Machine-learning estimates, not calculations

Crystal	Space group	Case	Theory	Result
cubic aluminum arsenide	-	Zr_Al-V_As complex	ML-HSE06	E_bind (positive = bound) for (Zr_Al–V_As)²⁺ formed from Zr_Al⁺ + V_As⁺ 0.45 eV
alpha-quartz silicon dioxide	-	Re_Si-Fᵢ complex	ML-predicted HSE06	E_bind (positive = bound) for (Re_Si–Fᵢ)⁰ formed from Re_Si⁺ + Fᵢ⁻ 1.92 eV
IGZO (InGaZnO₄)	P2/m	Ba_In-Hf_In complex, long-range-ordered alloy	ML-HSE06	E_bind (positive = bound) for (Ba_In–Hf_In)⁰ formed from Ba_In⁻ + Hf_In⁺ 0.5 eV
cubic indium sesquioxide	-	Ge_In-Te_O complex	ML-predicted HSE06	E_bind (positive = bound) for (Ge_In–Te_O)⁵⁺ formed from Ge_In⁺ + Te_O⁴⁺ -0.45 eV
α-aluminium oxide	-	Ga_O-Niᵢ complex	estimated HSE06	E_bind (positive = bound) for neutral pair from neutral constituents 2.14 eV
rock-salt magnesia	-	Te_O-V_Mg complex	ML-HSE06	E_bind (positive = bound) for (Te_O–V_Mg)⁻ formed from Te_O⁺ + V_Mg²⁻ 2.86 eV
alpha-quartz germanium oxide	P3₁21	B_Ge-Si_O complex	ML-HSE06	E_bind (positive = bound) for (B_Ge–Si_O)³⁻ formed from B_Ge⁻ + Si_O²⁻ -0.68 eV
o-hafnium dioxide	Pca2₁	Mg_Hf-W_Hf complex	ML-predicted HSE06	E_bind (positive = bound) for (Mg_Hf–W_Hf)³⁺ formed from Mg_Hf⁺ + W_Hf²⁺ 0.18 eV
3C-SiC	F-43m	Sc on C's site next to a vacancy of Si	surrogate HSE06	E_bind (positive = bound) for EF at the VBM 4.38 eV
wurtzite AlN	P63mc	interstitial Be next to interstitial Be	estimated HSE06	E_bind (positive = bound) for neutral pair from neutral constituents 0.7 eV
diamond-cubic germanium	-	B_Ge-O_Ge complex	ML-estimated HSE06	E_bind (positive = bound) for (B_Ge–O_Ge)⁰ formed from B_Ge⁻ + O_Ge⁺ 0.4 eV
wurtzite gallium(III) nitride	-	Sn_Ga-Kᵢ complex	surrogate HSE06	E_bind (positive = bound) for (Sn_Ga–Kᵢ)²⁺ formed from Sn_Ga⁺ + Kᵢ⁺ -0.45 eV